BiAlS (space group C2/m, No. 12)
functional: ML-r2SCAN+rVV10
imaginary part of the relative permittivity at 633 nm: 3.1